At the ML-r2SCAN+rVV10 level, Cu₃Au(111) in contact with tantalum disilicide (10−11) (remark: this method failed a lab check) shows an interfacial cleavage energy of 2.98 J/m².